Q: What does ML-r²SCAN+rVV10 and r²SCAN give for RaCuSbSe2S2 (C2, #5)?
A: The absolute value of the hydrostatic piezoelectric modulus dh is 2.98 pC/N.

Q: What does ML-DFT-r2SCAN give for KYSnF6 (P2_1/m, #11)?
A: The E_ZPE is 40.5 meV per atom.

Q: What does an ML model of an independent-particle absorption spectrum (r²SCAN, shifted to HSE06's gap) give for CaMg4S5 (C2/m, #12)?
A: The birefringence value (Δn) at λ = 589 nm is 0.0032.

Task: estimate the ML-DFT-r2SCAN result for perovskite TmCoO3.
Answer: polaron effective mass mp* (holes) 9.9 m0

Q: What does ML-r²SCAN+rVV10 give for Sr6Si2NH (P2_1/c, #14)?
A: The D_calc is 3.63 g/cc.

Task: estimate the ML-DFT-r2SCAN result for Rb3PuSm2O8 (P-3m1, #164).
Answer: CB1–CB2 separation within the CBM spin channel 0.02 eV

Task: estimate the ML-DFT-r2SCAN result for Cu3Pa2O8 (P1, #1).
Answer: electron polaron stabilization energy 191 meV

Q: What does ML-DFT-r2SCAN give for Ba8La3YSn4 (P4/mmm, #123)?
A: The imaginary part of the interband dielectric function at 2 eV is 13.9.

Q: What does ML-DFT-r2SCAN give for Ta9V2 (C2/m, #12)?
A: The imaginary part of the interband dielectric function at 0.5 eV is 129.

Q: What does ML-DFT-r2SCAN give for Tl2ZrS5 (Pnma, #62)?
A: The DOS effective mass md* of the conduction band is 1.14 m0.

Task: estimate the ML-DFT-r2SCAN result for Mg2CoRuLu6 (I-4m2).
Answer: Debye temperature from the mean phonon frequency 236 K

Task: estimate the ML-r²SCAN+U result for NaCu4O10 (Cmcm, #63).
Answer: speed of longitudinal sound waves 5.32 km/s

Task: estimate the ML-r²SCAN+U result for ZnZrMoO6 (P-31c, #163).
Answer: TCW 2 K

Q: What does ML-DFT-r2SCAN give for Co2Ni5 (C2/c)?
A: The reflectance at a wavelength of 633 nm is 68.8 %.

Q: What does ML-DFT-r2SCAN give for Ca6PtRu2O12Cl2 (P-3m1, #164) (temperature: 300 K)?
A: The mode-heat-capacity-weighted average anharmonic linewidth as a percentage of frequency is 4.01.

Q: What does ML-r²SCAN+rVV10 with HSE06 band edges give for F on Te's site in Rb2Te2 (P-62m) (in the growth that favours it most) (remark: further charges may be stable)?
A: The formation energy in the -1 charge state with the Fermi level at the valence band maximum is 1.65 eV.

Task: estimate the ML-DFT-r2SCAN result for RbCd(NO2)3 (R3, #146).
Answer: thin-film piezo coefficient e31f (max.) 0.203 C/m2

Q: What does ML-DFT-r2SCAN give for BaSr6Mg (Amm2, #38)?
A: The cell volume per atom is 51.6 A^3/atom.

Task: estimate the ML-DFT-r2SCAN result for Nd2RuC4 (Ibam, #72).
Answer: C_abs/V of a small sphere in water (700–1350 nm) 5.33 μm²/μm³

Q: What does ML-DFT-r2SCAN give for Y2Ir3GaGe4 (P-4m2, #115)?
A: The C_abs/V of a small sphere in water (700–1350 nm) is 6.31 μm²/μm³.

Task: estimate the ML-DFT-r2SCAN result for ZrMnGaP2 (Amm2, #38).
Answer: largest sphere-integrated spin magnetic moment 2.72 μB

Q: What does ML-r²SCAN+rVV10 give for La2ZrBr9Cl (P21/c)?
A: The Young's modulus is 25.9 GPa.

Q: What does ML-r²SCAN+rVV10 give for an Ir2P(111)/Pd(100) stack?
A: The Φ(Ir2P) − Φ(Pd) is -0.11 eV.

Task: estimate the ML-DFT-r2SCAN result for Ba3NpU2Ga2Ag2O13 (P-1, #2).
Answer: DOS effective mass md* of the conduction band 7.4 m0